Estimated by a model fitted to DFT

P-3m1 MgI2(01-11) on P-3m1 CaZn2As2(10-11)
functional: surrogate r2SCAN+rVV10
interfacial work of separation: 0.5 J/m²

P63/m Nb3S4(10-10) on P63/mmc Ru(0001)
functional: surrogate r2SCAN+rVV10
interfacial work of separation: 2.4 J/m²

Fm-3m RbF(100) on Pmc21 InGaN2(100) [wurtzite (11-20)]
functional: surrogate r2SCAN+rVV10
interfacial work of separation: 1 J/m²

ε-Cu15Si4(110)/rhombohedral LiPb(01-12) interface
functional: surrogate r2SCAN+rVV10
interfacial work of separation: 1.8 J/m²